compound	method	remark	density [g/cm³]
amorphous K73Ca15Si12 oxide	ML-r²SCAN+rVV10	a learned potential made the glass	2.99
Hf0.65Y0.21Al0.14O0.894N0.621 glass	ML-r²SCAN+rVV10	a learned potential made the glass	8.14